* Ta$_{5}$N$_{6}$(0001) [P6$_{3}$/mcm]/ZnSe(100) [F$\bar{4}$3m]: ML-r2SCAN+rVV10 with HSE06 band edges (remark: this method failed a lab check) Schottky barrier Φ$_{n}$ 0.56 eV
* cubic InCoPtGe (F$\bar{4}$3m, cubic): ML-r²SCAN (remark: without LO-TO splitting) highest-frequency Γ mode without LO–TO splitting 199 cm⁻¹